| Formula | Method | Remark | n-type Schottky barrier height [eV] |
|---|---|---|---|
| ZrTe(10-11) (P-6m2) on MgTa₂O₆(100) (P4₂/mnm) | ML-r2SCAN+rVV10 with HSE06 band edges | this method failed a lab check | 0.3 |
| VRh₃(110) (Pm-3m) on InGaO₃(0001) (P6₃/mmc) | ML-r2SCAN+rVV10 with HSE06 band edges | this method failed a lab check | 0.1 |
| Fm-3m TiN(100) on P42/mmc PtS(101) | ML-r2SCAN+rVV10 with HSE06 band edges | this method failed a lab check | 0.8 |
| ZrH₂(112) (I4/mmm) on MgCl₂(0001) (P-3m1) | ML-r2SCAN+rVV10 with HSE06 band edges | this method failed a lab check | 0.6 |
| PrH₂(111) (Fm-3m) on InSbS₃(001) (Pnma) | ML-r2SCAN+rVV10 with HSE06 band edges | this method failed a lab check; 4f levels left out | 0.1 |
| TbMg(110) (Pm-3m) on Ga₂AsP(100) (P-4m2) [zincblende (110)] | ML-r2SCAN+rVV10 with HSE06 band edges | this method failed a lab check; 4f levels left out | 0.8 |
| WTe₂(001) (Pmn2₁) on Ga₄GeO₈(20-1) (C2/m), lattice match 2 | ML-r2SCAN+rVV10 with HSE06 band edges | this method failed a lab check | -0.2 |
| TiSb₂(110) (I4/mcm) on MgIn₂S₄(100) (Fd-3m) | ML-r2SCAN+rVV10 with HSE06 band edges | this method failed a lab check | 0.3 |